ML estimates for possibly hypothetical materials (not simulated directly).

Calculations on non-crystalline Ta2O5–La2O3 (55 mol% Ta2O5, 45 mol% La2O3) with ML-r²SCAN+rVV10 (remark: a learned potential made the glass) yield a formation energy per atom of -3.42 eV/atom.
Calculations on amorphous Ge48La15Te37 with ML-r²SCAN+rVV10 (remark: a learned potential made the glass) yield a formation energy per atom of -0.32 eV/atom.